# Surrogate-model predictions for possibly hypothetical materials (not simulated directly)

We ran ML-DFT-r2SCAN on TiRh6Ba2 (No. 225) and found that its stiffness matrix element C11 is 163 GPa. When Zn2Rh3Er (No. 164) is calculated with ML-DFT-r2SCAN, the stiffness matrix element C11 is 259 GPa. When SnFeY2O6 (No. 14) is calculated with ML-r2SCAN+U, the stiffness matrix element C11 is 271 GPa. We ran ML-r2SCAN+rVV10 on VY6Ba6Ge2Sb2 (No. 47) and found that its stiffness matrix element C11 is 61 GPa. We ran ML-DFT-r2SCAN on SrPd2O4 (I41/a) and found that its stiffness matrix element C11 is 139 GPa. We ran ML-DFT-r2SCAN on Fe3Co3CaAs4 (No. 147) and found that its stiffness matrix element C11 is 184 GPa. We ran ML-DFT-r2SCAN on CuNiSc2C (No. 123) and found that its stiffness matrix element C11 is 243 GPa. We ran ML-DFT-r2SCAN on Mn5Co4Pt (P4/mmm) and found that its stiffness matrix element C11 is 288 GPa. We ran ML-DFT-r2SCAN on Al3Ru4Mn (No. 227) and found that its stiffness matrix element C11 is 370 GPa. We ran ML-DFT-r2SCAN on Ag2Sr3Ga (No. 12) and found that its stiffness matrix element C11 is 43 GPa. When Ta2Ti3C4 (No. 12) is calculated with ML-DFT-r2SCAN, the stiffness matrix element C11 is 459 GPa. We ran ML-DFT-r2SCAN on ZrLu2N3 (No. 87) and found that its stiffness matrix element C11 is 429 GPa. We ran ML-DFT-r2SCAN on Ga3IrY2Si4 (No. 115) and found that its stiffness matrix element C11 is 143 GPa. We ran ML-DFT-r2SCAN on MoSn (Pnma) and found that its stiffness matrix element C11 is 207 GPa. When ordered CoHf0.5Ti0.5O3 (No. 146) is calculated with ML-r2SCAN+U, the stiffness matrix element C11 is 322 GPa. We ran ML-DFT-r2SCAN on InTcFe2 (No. 139) and found that its stiffness matrix element C11 is 209 GPa. When Ti3Y4Zr2N3 (No. 15) is calculated with ML-DFT-r2SCAN, the stiffness matrix element C11 is 197 GPa. When Rh6Mg9Y4Ca2 (No. 12) is calculated with ML-DFT-r2SCAN, the stiffness matrix element C11 is 94 GPa. When NiLuF5 (C2/c) is calculated with ML-DFT-r2SCAN, the stiffness matrix element C11 is 230 GPa. When Fe2WTa (No. 123) is calculated with ML-DFT-r2SCAN, the stiffness matrix element C11 is 327 GPa. We ran ML-DFT-r2SCAN on Cu3SbS4 (No. 121) and found that its stiffness matrix element C11 is 101 GPa. We ran ML-r2SCAN+rVV10 on CdSrBaP2 (No. 36) and found that its stiffness matrix element C11 is 103 GPa. We ran ML-DFT-r2SCAN on Y2GeCu (No. 11) and found that its stiffness matrix element C11 is 141 GPa. We ran ML-r2SCAN+U on Mo6FeY17O36 (No. 1) and found that its stiffness matrix element C11 is 240 GPa.